YNbO$_3$ (C2/c); ML-r²SCAN+U; m$_e$*: 4 mₑ
amorphous 58La$_2$O$_3$-42Ta$_2$O$_5$ (mol%); ML-r2SCAN (remark: a learned potential made the glass); static dielectric constant: 22
MnZn$_4$Al (C2/m); ML-r2SCAN; compression modulus: 89 GPa
K$_2$VO(P$_2$O$_7$) (P2$_1$2$_1$2$_1$); ML-r²SCAN+U; compression modulus: 37 GPa
ZrNbC2 (P4/mmm); ML-r2SCAN; ω$_p$: 6.0 eV
Ti$_2$SiN (P6$_3$/mmc); ML-PBEsol with spin–orbit coupling; bulk resistivity at room temperature: 17 uOhm cm
In8W7Se15S7 (R3), interstitial P, in the growth that favours it most; ML-r²SCAN+rVV10 with HSE06 band edges (remark: further charges may be stable); formation energy for E$_F$ in the middle of the band gap: 2.2 eV
TaCrAl (Amm2); ML-PBEsol with spin–orbit coupling; bulk resistivity at room temperature: 150 uOhm cm
ZnSr$_3$S$_4$ (I-42m); ML-r²SCAN+rVV10; compression modulus: 48 GPa
KLiWO$_4$·H$_2$O (Pbca), potassium diffusion via vacancies, ion charge: 2, path: the easiest; ML-HSE06 on a learned potential's paths; migration energy: 0.7 eV
a-Si$_{25}$C$_{75}$ (2.645 g/cc); ML-r²SCAN+rVV10 (remark: a learned potential made the glass); elastic modulus (E): 263 GPa
Sr$_3$HfZrSe$_3$O$_{14}$ (P-4n2), (101)-oriented surface, from the bulk band edges; ML-r2SCAN; valence band maximum below the vacuum level: 6.1 eV
Li$_2$Ti$_2$VN$_5$ (C2/c), lithium self-interstitial, optimal growth conditions for forming the defect; ML-r²SCAN with HSE06 band edges (remark: further charges may be stable); formation energy for E$_F$ in the middle of the band gap: 0.9 eV
EuPd$_2$ (Fd-3m), neutral missing europium atom, Eu-rich chemical potentials; ML-r2SCAN; ΔE$_f$: 2.8 eV
Sr$_6$BaAl$_5$ (Cmmm); ML-r2SCAN; formation energy: -0.1 eV/atom
P solute in Rh at 750 K; ML-r2SCAN; grain boundary segregation free energy: -1.5 eV
AlBr (F-43m), (110)-oriented surface; ML-r²SCAN+rVV10; valence band maximum below the vacuum level: 5.4 eV
amorphous Co81Ga19 oxide; ML-r²SCAN+rVV10 (remark: a learned potential made the glass); formation energy E$_f$: -1.7 eV/atom
Li$_4$RhNbO$_6$ (C2), (100)-oriented surface, from the bulk band edges; ML-HSE06; valence band maximum below the vacuum level: 5.3 eV
Ba2Te3 (I41md), (100) surface; ML-r2SCAN; valence band maximum below the vacuum level: 4.3 eV
interface of InGaAs (In content 50%) with In$_{0.6875}$Ga$_{0.3125}$As$_{0.3125}$Sb$_{0.6875}$, strained to InP (001); ML-HSE06 with spin–orbit coupling (remark: this method failed a lab check); E$_c$(In$_{0.6875}$Ga$_{0.3125}$As$_{0.3125}$Sb$_{0.6875}$) - E$_c$(In$_{0.5}$Ga$_{0.5}$As): 0.3 eV
HfSiO$_4$(100) (zircon structure) with a Re(0001) overlayer; ML-r²SCAN+rVV10 with HSE06 band edges; n-type SBH: 2.7 eV
a-Hf$_2$La$_2$O$_7$/GaAs interface; ML-r²SCAN with hybrid band edges (remark: a learned potential made the glass; this method failed a lab check); E$_c$(Hf$_2$La$_2$O$_7$) - E$_c$(GaAs): 2.1 eV
Mg8Ta3NbN12 (P1); ML-r2SCAN (remark: without LO-TO splitting); highest Γ-point phonon frequency: 797 cm^-1